Estimates, from a fitted model

Columns: ML-estimated a-axis lattice constant [angstroms]; ML-estimated bulk modulus [gigapascals]
CsEuFe4P4 (#139): 3.999, 58
CaFe0.8Ni0.2O3 (#221): 4.125, 149
BaPd3As (I41md): 5.498, 83
Rb1.9Cs0.1SnF6 (P42/mnm): 6.80, 23.1
Ca1.03Mg0.115Mn0.84Fe0.006Co0.009C2O6 (#148): 5.235, 99
EuNiAl (#189): 7.13, 64
BiIrBa2O6 (#225): 8.23, 140
AlGaHg5O8 (#216): 8.80, 105